Machine-learning estimates for known or invented materials (not simulated directly)

We ran ML-r2SCAN on CaAg6Ga2 (space group P4/mmm, no. 123) and found that its lowest bare plasma energy over all polarisations is 5.64 eV.
When a film of TiAl on Ga2AsSb (001) is calculated with ML-r2SCAN with HSE06 band edges (remark: this method failed a lab check), the hole barrier height is 0.35 eV.
We ran ML-r2SCAN shifted to the HSE06 gap on LiCa2AtO6 (space group C2221, no. 20) and found that its Abbe's number is 15.8.
We ran ML-r2SCAN shifted to the HSE06 gap + SOC on Sr2ZnUS6 (space group P21/c, no. 14) and found that its theoretical maximum power conversion efficiency of a 0.5 μm thick solar cell from direct absorption is 20.8 %.
When Sc4CoCu2Al (space group R-3m) is calculated with ML-r2SCAN, the R at the reflectance dip is 40.8 %.
When Zr4Rh (space group Cc, no. 9) is calculated with ML-r2SCAN, the cohesive energy E_c is 5.97 eV/atom.
We ran ML-r2SCAN on NaCa4PuBi2O13 (space group Pnma, no. 62) and found that its hole effective mass along the c axis is 10.2 m_e.
We ran ML-r2SCAN+rVV10 on LaPt2 (110) (Fd-3m) on a TaO2 (110) (P42/mnm) substrate and found that its ΔΦ (film relative to the substrate) is -0.82 eV.
We ran ML-r2SCAN shifted to the HSE06 gap + SOC on TlGaSn2H5F5 (space group Cm, no. 8) and found that its estimated absorption onset relative to the band gap is 0.171 eV.
We ran ML-r2SCAN on La2Mn14V7C2S29 (space group I4/mmm, no. 139) and found that its electronic DOS at the Fermi energy is 0.276 per eV per atom.
When Cs4Na2CuSi2O8 (space group Imm2, no. 44) is calculated with ML-r2SCAN, the zero-point energy is 59.4 meV per atom.
When Rb2Zr5Al6O20 (space group P-1, no. 2) is calculated with ML-r2SCAN + SOC, the valence-band spin splitting Δ_v is 0.00 meV.
When a neutral vacancy on the N sublattice in Sr3Ga2N4 (space group Cmmm, no. 65) is calculated with ML-r2SCAN, the vacancy-induced change in total magnetic moment is 0.980 μB.
We ran ML-r2SCAN on CrZrSn (space group Fmmm) and found that its worst-axis resistivity scaling figure of merit ρ_0 × λ is 42.9 ×10⁻¹⁶ Ω m².
We ran ML-r2SCAN+rVV10 on Ba4B2I (space group R-3m, no. 166) and found that its volume is 39.9 Å³/atom.
When Ti6IrBi (space group Cm, no. 8) is calculated with ML-r2SCAN, the stiffness coefficient c11 is 202 GPa.